The numbers that follow are not calculations or measurements: all are machine-learned estimates of what the specified method would give. Some random noise has been added.

Method: ML-estimated hybrid DFT (HSE06); property: Eb (> 0 is attractive) for neutral pair from neutral constituents; structure: a zirconium interstitial complexed with an aluminum interstitial in cubic BAs (F-43m); value: about 1.6 eV.
The ML-estimated hybrid DFT (HSE06) prediction for the cluster binding energy (isolated neutral vacancy and dopants minus the neutral cluster) of a vacancy with two Se and one Te on neighbouring lattice sites in diamond-cubic Ge (Fd-3m) is 6.6 eV.
Next is bismuth at the selenium position adjacent to sulfur at the selenium position in zinc-blende ZnSe, where ML-estimated hybrid DFT (HSE06) puts the binding energy for neutral defects (positive means attraction) at 0.12 eV.
This section concerns the Nb-Sc pair (Nb_Ti–Sc_i) in anatase TiO2, whose E_b (neutral pair from neutral constituents, positive = bound) in ML-estimated hybrid DFT (HSE06) is -0.37 eV.
ML-estimated DFT (r2SCAN) work of adhesion (energy per area to part the interface into relaxed surfaces, leaving the impurity where the energy is lower) for AgMg(110) deposited over B at a coverage of 0.42 ML on wurtzite-structured GaN(10-10) (remark: not checked against measurements): 1.7 J/m2.
The binding energy (positive if they attract) (between neutral defects) that ML-estimated hybrid DFT (HSE06) assigns to a complex of substitutional Cr on the In site and substitutional Te on the P site in zinc-blende InP (No. 216) is 0.6 eV.
The predicted best-site segregation energy for one Mn atom in an interstitial position sitting between the HfOs (relaxed from COD 1523505) film and the Si(110) surface (remark: an idealized interface), using ML-estimated DFT (r2SCAN), is about -3.0 eV.
For the Bi-Pt pair (Bi_In–Pt_i) in InGaZnO4 (P2/m, #10, chemically ordered alloy), the ML-estimated hybrid DFT (HSE06) complex binding energy for neutral pair from neutral constituents (> 0 is attractive) is 0.64 eV.
The ML-estimated hybrid DFT (HSE06) value of the binding energy (positive if they attract) (between neutral defects) for La on Si's site next to interstitial C in diamond cubic Si (Fd-3m) is about 1.9 eV.
We report the ML-estimated DFT (r2SCAN) relaxed separation work for a film of Cu(001) on HfO2(110) (polar orthorhombic hafnia type) with 10.9 atoms/nm² of O at the interface (remark: not checked against measurements) as about 1.5 J/m2.
The work of separation that ML-estimated r²SCAN+rVV10 assigns to Co(0001) in contact with TiO2(101) (rutile type) across an interface containing O at 5.3 atoms per nm² (remark: this method failed a lab check: a work of adhesion's change between two substrates) is about 0.9 J/m2.
Property: pair binding energy (energy released on pairing) for neutral defects; system: S incorporated on the O sublattice neighboring Cr incorporated on the Ge sublattice (SO–CrGe) in rutile GeO₂ (P4₂/mnm); ML-estimated hybrid DFT (HSE06) value: about 1.30 eV.
Using ML-estimated DFT (r2SCAN), we find that the best-site segregation energy (interface minus semiconductor interior) for an interface between Pb and Si(111) containing the Ge-on-Si substitution (remark: an idealized interface) is -0.1 eV.
The ML-estimated hybrid DFT (HSE06) value of the binding energy (positive if they attract) (between neutral defects) for Co on Si's site next to interstitial Sc in zinc-blende SiGe (F-43m, an ordered alloy) is 2.2 eV.
If you need the segregation energy per atom (most stable interface position minus a position inside the semiconductor) for an interstitial Ru atom at the plane of contact between Er3Si5 and Ge(001) (remark: an idealized interface), ML-estimated DFT (r2SCAN) gives -2.6 eV.
Entry for an interstitial Pt atom at an interface site in the ScAs/Si(001) stack (remark: an idealized interface): ML-estimated DFT (r2SCAN) best-site segregation energy = -2.3 eV.
If ML-estimated hybrid DFT (HSE06) is used for Sr on Si's site next to W on Ge's site in zinc-blende SiGe (F-43m, an ordered alloy), the resulting binding energy E<sub>b</sub> for neutral defects (> 0 is attractive) is 1.6 eV.
